Predictions of a model fitted to DFT for materials that may not exist (not first-principles results):

According to ML-r2SCAN meta-GGA, InPd₃Mg₂Y₃ (Amm2, orthorhombic) has a plasma frequency of 3.62 eV.